{"compound": "amorphous Ti25.3Si8O66.7", "method": "ML-r²SCAN+rVV10", "remark": "a learned potential made the glass", "formation energy [eV/atom]": -3.20}
{"compound": "monolayer antimonene on Ag(100)", "method": "ML-r²SCAN+rVV10", "unrelaxed work of separation [J/m²]": 0.89}
{"compound": "trigonal BPH4", "space_group": "P3_1", "method": "ML-r²SCAN+rVV10", "hole mass [m_e]": 3.12}
{"compound": "Y4Al4O11", "space_group": "Pm", "method": "ML-r²SCANh", "electronic permittivity": 4.43}
{"compound": "cubic cadmium magnesium telluride CdMg3Te4", "space_group": "P-43m", "system": "vacancy on the cadmium sublattice", "method": "ML-HSE", "remark": "further charges may be stable", "transition level above valence band (0/-1) [eV]": 0.97}
{"compound": "silica with a Hf3Sc metal gate", "method": "ML-r²SCAN", "remark": "a learned potential made the glass; this method failed a lab check", "effective work function [eV]": 3.52}
{"compound": "aluminum antimonide/In0.8125Al0.125Ga0.0625P (substrate: InP0.875Sb0.125(001))", "method": "ML-HSE06 + SOC", "remark": "this method failed a lab check", "electron barrier from the first layer into the second [eV]": -0.59}
{"compound": "hexagonal carbon (0001) on top of monoclinic Hf2Te (100)", "method": "ML-r²SCAN+rVV10", "remark": "this method failed a lab check", "work of separation [J/m²]": 0.43}
{"compound": "amorphous In20Se80", "method": "ML-r²SCAN with HSE06's shift", "remark": "a learned potential made the glass; this method failed a lab check", "predicted Tauc gap [eV]": 1.27}
{"compound": "film of cubic aluminum (111) on orthorhombic yttrium scandate (100)", "method": "ML-r²SCAN+rVV10 with HSE06 band edges", "remark": "this method failed a lab check", "electron barrier [eV]": 1.97}
{"compound": "tetragonal magnesium mercury barium sulfide MgHgBa2S4", "space_group": "I-4", "method": "an ML model of an optimally tuned hybrid with spin-orbit coupling", "predicted band gap [eV]": 3.36}
{"compound": "Fe2As", "space_group": "P-31m", "system": "neutral Fe vacancy, Fe-rich", "method": "ML-r²SCAN", "defect formation energy [eV]": -0.11}
{"compound": "tetragonal Al2SbP", "space_group": "P-4m2", "system": "native antimony interstitial", "method": "ML-HSE", "remark": "further charges may be stable", "transition level above valence band (+1/0) [eV]": 0.73}
{"compound": "tetragonal intermetallic Y9ScZnAg3", "space_group": "P4/mmm", "method": "ML-r²SCAN", "plasma frequency [eV]": 1.91}
{"compound": "tetragonal potassium scandium oxide KScO2", "space_group": "P4_2/m", "method": "ML-r²SCAN", "electronic permittivity": 3.06}
{"compound": "cubic lanthanum titanium oxide La2Ti3O9", "space_group": "I23", "method": "ML-r²SCAN", "shear modulus [GPa]": 61}